Calculated results with some random noise added

{"formula": "α-GaN", "case": "1NN complex of Be on the Ga sublattice with the Ga vacancy", "xc": "approximate HSE06", "remark": "Be_Ga–v_Ga(-4) may not be converged; Be_Ga–v_Ga can rearrange into a lower defect", "pair binding energy (Be_Ga(-1) + v_Ga(-3) → Be_Ga–v_Ga(-4)) [eV]": -1.21}
{"formula": "Hf0.5Zr0.5O2 in hafnia's polar orthorhombic form, with Hf and Zr in alternate (001) planes", "case": "Mg at a Hf site next to Ti on the Hf site", "xc": "approximate HSE06", "transition level above valence band (-3/-4) [eV]": 5.26}
{"formula": "zinc-blende InP", "sg": "F-43m", "case": "Mg_In-H_i complex", "xc": "approximate HSE06", "complex binding energy, Mg_In(-1) + H_i(+1) → Mg_In–H_i(0) [eV]": 0.48}
{"formula": "BN", "case": "Mo atom at an interstitial site carrying total charge +2, hexagonal, unpaired electrons: 2", "xc": "approximate r2SCAN", "migration enthalpy (within the (0 0 1) plane) [eV]": 2.04}
{"formula": "c-In2O3", "case": "complex of interstitial F and a F_i interstitial", "xc": "approximate HSE06", "remark": "F_i–F_i(0) can rearrange into a lower defect; F_i–F_i can rearrange into a lower defect; F_i can rearrange into a lower defect", "binding energy (attraction positive) for F_i(0) + F_i(0) → F_i–F_i(0) [eV]": 0.31}
{"formula": "rhombohedral LaAlO3", "case": "nearest-neighbor pair of Ca replacing a La atom and a Ca_La substitution", "xc": "approximate HSE06", "transition level above valence band (+1/0) [eV]": 0.04}
{"formula": "hexagonal La2O3", "case": "nearest-neighbor pair of a Ge_La substitution and a Ge_La substitution", "xc": "approximate HSE06", "remark": "the host may rearrange around Ge_La–Ge_La(+3)", "energy of the +3/+2 transition above the valence band top [eV]": 0.98}
{"formula": "WS2", "case": "mobile interstitial Mo carrying total charge 0, bulk 2H", "xc": "approximate HSE06", "remark": "r2SCAN's barrier changed by -0.24 eV from the smaller supercell to the larger, so it may not be converged in the cell's size; In r2SCAN, at the lowest form or the saddle, the supercell's whole layers have slid past each other by 0.3 Å, which one atom in a real crystal can't cause, so the real barrier may differ", "energy barrier for diffusion (excluding formation) (within the (0 0 1) plane) [eV]": 0.82}
{"formula": "sinoite (Si2N2O)", "case": "F substituting for O paired with a H interstitial", "xc": "approximate HSE06", "remark": "the host may rearrange around F_O–H_i(0)", "ε(+2/0) above the valence band maximum [eV]": 1.77}
{"formula": "AlN", "case": "interstitial P atoms with charge -1, wurtzite", "xc": "approximate r2SCAN", "kinetic barrier to long-range diffusion (in all three dimensions) [eV]": 1.39}
{"formula": "zinc-blende GaP", "sg": "F-43m", "case": "complex of Zn at a Ga site and substitutional Zn on the Ga sublattice", "xc": "approximate HSE06", "binding energy (positive if they attract) (Zn_Ga(-1) + Zn_Ga(-1) + 2 h⁺ → Zn_Ga–Zn_Ga(0)) [eV]": 0.57}
{"formula": "4H-SiC", "case": "Ga replacing a Si atom next to Mg at a Si site", "xc": "approximate HSE06", "binding energy for Ga_Si(-1) + Mg_Si(-1) → Ga_Si–Mg_Si(-2) [eV]": -0.52}
{"formula": "InGaZnO4", "sg": "P2/m", "case": "Sn_Ga substitution next to substitutional Sn on the Ga sublattice, an ordered alloy", "xc": "approximate HSE06", "neutral-state association energy [eV]": -0.04}
{"formula": "ZnS", "case": "He atom at an interstitial site carrying total charge 0, zinc-blende", "xc": "approximate r2SCAN", "diffusion barrier (in all three dimensions) [eV]": 1.23}
{"formula": "diamond cubic Si", "sg": "Fd-3m", "case": "In on Si's site next to Pt on Si's site", "xc": "approximate HSE06", "binding energy associated with In_Si(0) + Pt_Si(+1) → In_Si–Pt_Si(+1) [eV]": 1.33}
{"formula": "C", "sg": "Fd-3m", "case": "Si_C substitution beside substitutional Mg on the C sublattice", "xc": "approximate HSE06", "binding energy (positive if they attract) (Mg_C(+1) + Si_C(0) → Mg_C–Si_C(+1)) [eV]": 1.18}
{"formula": "α-Al2O3", "case": "Cl_O-V_Al pair", "xc": "approximate HSE06", "remark": "Cl_O–v_Al(+2) can rearrange into a lower defect; Cl_O–v_Al can rearrange into a lower defect", "transition level above valence band (+2/+1) [eV]": 1}
{"formula": "litharge-type SnO", "case": "N_O-N_O complex", "xc": "approximate HSE06", "binding energy (positive if they attract) (between neutral defects) [eV]": -0.59}
{"formula": "alpha-quartz GeO2", "sg": "P3121", "case": "vacant Ge site beside P on the Ge site", "xc": "approximate HSE06", "remark": "the host may rearrange around P_Ge–v_Ge(+1); the host may rearrange around P_Ge–v_Ge(0); P_Ge–v_Ge can rearrange into a lower defect", "+1/0 charge-state transition energy above the VBM [eV]": 3.5}
{"formula": "NiSi2", "sg": "Fm-3m", "case": "Cu migration by the vacancy mechanism, fluorite-type, on Ni's site, paired with a vacancy of Ni", "xc": "approximate r2SCAN", "remark": "In r2SCAN the search met a form with two or more host atoms on other elements' sites, 2.9 eV under the path's top", "migration energy (in all three dimensions) [eV]": 3.53}
{"formula": "hafnon, HfSiO4", "case": "nearest-neighbour pair of a single P atom replacing Si and an empty Hf lattice site", "xc": "approximate HSE06", "remark": "the host may rearrange around P_Si–v_Hf(+1); P_Si–v_Hf can rearrange into a lower defect", "E(+1/-1) − E_VBM [eV]": 1.26}
{"formula": "monoclinic HfO2", "case": "complex of a single Ca atom replacing Hf and one Ti atom in place of a host Hf atom at nearest-neighbour separation", "xc": "approximate HSE06", "remark": "the host may rearrange around Ca_Hf–Ti_Hf(+2); the host may rearrange around Ca_Hf–Ti_Hf(+1)", "ε(+2/+1) above the valence band maximum [eV]": 0.33}
{"formula": "zircon, ZrSiO4", "case": "La interstitial, q = +3", "xc": "approximate HSE06", "remark": "In r2SCAN a form with the displaced host atom further from the guest, or the host further rearranged, lies up to 0.2 eV below the lowest compact form", "hopping barrier for long-range diffusion (along [0 0 1]) [eV]": 1.5}
{"formula": "wurtzite ZnO", "case": "V_Zn-V_Zn complex", "xc": "approximate HSE06", "binding energy (positive if they attract) (v_Zn(-2) + v_Zn(-1) → v_Zn–v_Zn(-3)) [eV]": 0.23}
{"formula": "germanium", "case": "Ga substituting for Ge next to Ga at a Ge site", "xc": "approximate HSE06", "remark": "Ga_Ge–Ga_Ge(0) may not be converged; Ga_Ge–Ga_Ge(-1) may not be converged", "ε(0/-1) above the valence band maximum [eV]": 0.06}
{"formula": "quartz (SiO2)", "sg": "P3221", "case": "nearest-neighbour pair of Hf substituting for Si and O at an interstitial site", "xc": "approximate HSE06", "remark": "Hf_Si–O_i(+1) is lower with its parts further apart", "+1/0 thermodynamic level (from VBM) [eV]": 1.45}
{"formula": "cuprite Cu2O", "case": "Mg-on-Cu substitution in the first coordination shell of Na substituting for Cu", "xc": "approximate HSE06", "remark": "the host may rearrange around Mg_Cu–Na_Cu(0)", "neutral-state association energy [eV]": 0.07}
{"formula": "CdTe", "sg": "F-43m", "case": "O migration by the interstitial mechanism, zinc-blende, charge 0", "xc": "approximate r2SCAN", "long-range migration barrier (in all three dimensions) [eV]": 0.88}
{"formula": "beta-Ga2O3", "sg": "C2/m", "case": "Cl_O substitutional defect next to the Cl_O substitutional defect", "xc": "approximate HSE06", "fixed-charge binding energy for Cl_O(+1) + Cl_O(+1) → Cl_O–Cl_O(+2) [eV]": -0.37}
{"formula": "wurtzite BeO", "sg": "P63mc", "case": "Be vacancy next to a V_Be vacancy", "xc": "approximate HSE06", "remark": "v_Be–v_Be can rearrange into a lower defect", "binding energy (positive if they attract) (v_Be(-1) + v_Be(0) → v_Be–v_Be(-1)) [eV]": 0.7}
{"formula": "cubic GaAs", "case": "empty Ga lattice site next to the As-on-Ga substitution", "xc": "approximate HSE06", "remark": "As_Ga–v_Ga can rearrange into a lower defect; v_Ga can rearrange into a lower defect", "fixed-charge binding energy (q = -1) [eV]": 1.5}
{"formula": "Sc2O3", "sg": "Ia-3", "case": "W atom at an interstitial site carrying total charge +6, bixbyite", "xc": "approximate HSE06", "remark": "r2SCAN's barrier changed by -1.05 eV from the smaller supercell to the larger, so it may not be converged in the cell's size; In r2SCAN a form with the displaced host atom further from the guest, or the host further rearranged, lies up to 1.3 eV below the lowest compact form", "migration barrier (in all three dimensions) [eV]": 2.28}